Estimated by a model fitted to DFT

At the ML-r2SCAN+rVV10 level, I4/mmm Gd2BiO2(103) on Fm-3m LiBr(110) (remark: this method failed a lab check: work of separation) shows an ideal work of separation (W$_{sep}$) of 0.57 J/m².

According to ML-r2SCAN+rVV10, Pm-3m TmIn3(111) on Pm-3m SmRh(111) has an ideal work of separation (W$_{sep}$) of 2.61 J/m².